Estimated by a model fitted to DFT

Within surrogate HSE06, a nearest-neighbor pair of a N interstitial and substitutional S on the O sublattice in α-quartz SiO2 is found to have a binding energy of the neutral pair of 0.66 eV.